| Compound | Symmetry | Functional | Width of the photon-energy range with hyperbolic dispersion [eV] |
|---|---|---|---|
| PtRuNiHf | Pmmm, orthorhombic | ML-DFT-r2SCAN | 0.000 |
| CuPdLaCa | Amm2, orthorhombic | ML-DFT-r2SCAN | 0.000 |
| Sn2PdIr8 | R-3m, rhombohedral | ML-DFT-r2SCAN | 0.000 |
| Rh8Ba2As | Amm2, orthorhombic | ML-DFT-r2SCAN | 0.000 |